{"compound": "AlP(110) [F-43m]/Ca3WO6(10-1) [P21/c] interface", "method": "ML-r2SCAN+rVV10 with HSE06 band edges", "valence offset (film less substrate) [eV]": 2.71}
{"compound": "BaSrCePaAs4", "space_group": "P2/m", "method": "ML-r2SCAN+rVV10", "mean electron effective mass [m_e]": 2.73}
{"compound": "SrNbVO6", "space_group": "P-1, #2", "system": "Nb-site Zr, optimal growth conditions for forming the defect", "method": "ML-r2SCAN with HSE06 band edges", "remark": "further charges may be stable", "formation energy with Fermi level in mid gap [eV]": 0.49}
{"compound": "Sc(0001) bonded to Fe2P-type Pd2Si(10−11)", "method": "ML-r2SCAN+rVV10", "remark": "this method failed a lab check", "work of separation [J/m²]": 3.53}
{"compound": "Ag2ZnSiS4", "space_group": "Pmn21, #31", "system": "antisite Zn on the Si sublattice", "method": "ML-r2SCAN with HSE06 band edges", "remark": "further charges may be stable", "transition level above valence band (0/-1) [eV]": 0.57}
{"compound": "AgGaS2 (silver gallium disulfide)", "space_group": "I-42d, #122", "system": "(211) surface plane", "method": "ML-DFT (r2SCAN)", "surface energy [J/m2]": 0.54}
{"compound": "Ti3BeIr9W2", "space_group": "P4/mbm, #127", "method": "ML-DFT (r2SCAN)", "plasma frequency [eV]": 3.61}
{"compound": "Np2O2BrCl", "space_group": "P4mm", "system": "(102) surface", "method": "an ML model of the study of adsorption in HSE06+D4 (starting from r2SCAN's structures)", "adsorption energy of NH3 by HSE06+D4 [eV]": -1.17}
{"compound": "Ge4Br3ClF4", "space_group": "Pna21", "method": "ML-DD-r2SCANH with spin-orbit coupling", "predicted band gap [eV]": 5.26}
{"compound": "CdSnP2(100) [I-42d]/CdTe(110) [F-43m] interface", "method": "ML-r2SCAN+rVV10 with HSE06 band edges", "valence offset (film less substrate) [eV]": 0.04}
{"compound": "Al(100)/GeS monolayer", "method": "ML-r2SCAN+rVV10", "unrelaxed work of separation [J/m²]": 0.58}
{"compound": "NaY2Mg2AsS4", "space_group": "P-1, #2", "method": "ML-r2SCAN, with HSE06's ε∞", "static dielectric constant": 15.4}
{"compound": "PdSn5Ge12O36", "space_group": "Cm, #8", "method": "ML-DFT (r2SCAN)", "hole mass [m_e]": 2.73}
{"compound": "a-Ta0.59Ti0.24Nb0.17O2.38", "method": "ML-r2SCAN+rVV10", "remark": "a learned potential made the glass", "formation energy [eV/atom]": -3.05}
{"compound": "Ti5Ir4", "space_group": "P-3m1, #164", "system": "neutral missing Ir atom, Ir-rich conditions", "method": "ML-DFT (r2SCAN)", "formation energy [eV]": 2.14}
{"compound": "Y2Si2O7(110) [C2/m]/Al6Ge5(11-20) [R-3c] interface", "method": "ML-r2SCAN+rVV10 with HSE06 band edges", "valence offset (film less substrate) [eV]": -4.71}